monolayer GaTe supported on Ni (111) was studied in ML-r2SCAN+rVV10 with HSE06 band edges (remark: this method failed a lab check), where its electron barrier height equals 0.70 eV.

Within ML-r2SCAN+rVV10 with HSE06 band edges, monolayer PtS2 on Al(111) (remark: this method failed a lab check) is found to have an electron barrier height of 0.97 eV.

monolayer MoSSe (S side down) supported on Ir (111) was studied in ML-r2SCAN+rVV10 with HSE06 band edges (remark: this method failed a lab check), where its electron barrier height equals 0.71 eV.

Within ML-r2SCAN+rVV10 with HSE06 band edges, monolayer MoSi₂N₄ supported on TaC (100) (remark: this method failed a lab check) is found to have an electron barrier height of 0.01 eV.

Within ML-r2SCAN+rVV10 with HSE06 band edges, monolayer PtSe₂ supported on VSe₂ (remark: this method failed a lab check) is found to have an electron barrier height of 1.00 eV.

Within ML-r2SCAN+rVV10 with HSE06 band edges, monolayer BiOCl on NiTe2 (remark: this method failed a lab check) is found to have an electron barrier height of -0.01 eV.

Within ML-r2SCAN+rVV10 with HSE06 band edges, monolayer PtSe₂ supported on CuZn (110) (remark: this method failed a lab check) is found to have an electron barrier height of 0.89 eV.

monolayer SnS supported on HfSiS was studied in ML-r2SCAN+rVV10 with HSE06 band edges (remark: this method failed a lab check), where its electron barrier height equals 1.60 eV.

monolayer arsenene on CoSi2(110) was studied in ML-r2SCAN+rVV10 with HSE06 band edges (remark: this method failed a lab check), where its electron barrier height equals 0.74 eV.

Within ML-r2SCAN+rVV10 with HSE06 band edges, monolayer GaSe on Cu3Au(111) (remark: this method failed a lab check) is found to have an electron barrier height of 0.77 eV.

Within ML-r2SCAN+rVV10 with HSE06 band edges, monolayer MoSe₂ supported on Cu (100) (remark: this method failed a lab check) is found to have an electron barrier height of 0.67 eV.

monolayer WSi₂N₄ supported on Zr (0001) was studied in ML-r2SCAN+rVV10 with HSE06 band edges (remark: this method failed a lab check), where its electron barrier height equals 0.41 eV.

monolayer HfSe₂ supported on Zn (0001) was studied in ML-r2SCAN+rVV10 with HSE06 band edges (remark: this method failed a lab check), where its electron barrier height equals 0.22 eV.

Within ML-r2SCAN+rVV10 with HSE06 band edges, monolayer α-In2Se3 (tetrahedral In down) on W(100) (remark: this method failed a lab check) is found to have an electron barrier height of 0.40 eV.

Within ML-r2SCAN+rVV10 with HSE06 band edges, monolayer PtSe₂ supported on NbS₂ (remark: this method failed a lab check) is found to have an electron barrier height of 1.56 eV.

Within ML-r2SCAN+rVV10 with HSE06 band edges, monolayer phosphorene supported on Zn (101̄0) (remark: this method failed a lab check) is found to have an electron barrier height of 0.39 eV.